Predictions of a model fitted to DFT for known or invented materials

crystal & space group & functional & result \\
\hline
GaTb & Cmcm & ML-r²SCAN & bulk modulus 72 GPa \\
TiVZn3Ga & P2221 & ML-r²SCAN & resistivity ρ at 300 K 39.8 μΩ·cm \\